Learned estimates of DFT results (not first-principles results):

| formula | space group | case | theory | remark | result |
|---|---|---|---|---|---|
| Zr3Ti3Cr2W2 | R3 | (3-1-21) surface | ML-r2SCAN meta-GGA | - | surface energy σ 2.12 J m⁻² |
| a-Si$_{0.46}$Al$_{0.32}$Ba$_{0.22}$O$_{0.777}$N$_{0.562}$ | - | - | ML-r2SCAN+rVV10 | a learned potential made the glass | mass density ρ$_m$ 3.65 g/cm^3 |
| ordered GeTe$_{0.875}$Se$_{0.125}$ | R3m | nitrogen substituting for tellurium | ML-HSE06 hybrid DFT | further charges may be stable | ε(0/1-) − E$_v$ 0.00 eV |
| LuPt2Cu3 | P6/mmm | (11-21) surface | ML-r2SCAN+rVV10 | - | electron work function 4.47 eV |
| K23AuSi12N36 | P1 | - | ML-HSE06 hybrid DFT | - | predicted bandgap energy 2.43 eV |
| KSrMnBr5 | C2/c | - | ML-r2SCAN+rVV10 | - | electron effective mass m* 0.49 m_0 |
| (110)-oriented HgCuSbS$_3$ surface | C222$_1$ | - | ML-r2SCAN meta-GGA | - | surface energy σ 0.26 J m⁻² |
| amorphous Sb61Ta33Ti6 oxynitride with 23% N | - | - | ML-r2SCAN meta-GGA | a learned potential made the glass | predicted electronic gap counting tail states 2.32 eV |
| Pd$_2$Ti$_2$Ge | Cmcm | - | ML-r2SCAN meta-GGA | - | plasma energy 3.08 eV |
| ZrGe$_2$/β-Ga$_2$O$_3$ (-201) stack | - | - | ML-r2SCAN meta-GGA | - | energy per unit interface area -1.88 J m⁻² |
| WHfO$_4$ | P2$_1$/c | - | ML-r2SCAN+U | - | valence-band hole effective mass 2.86 m_0 |
| SnFrAs | P6$_3$mc | - | ML-r2SCAN meta-GGA | - | electronic contribution to the dielectric constant from r2SCAN 10.4 |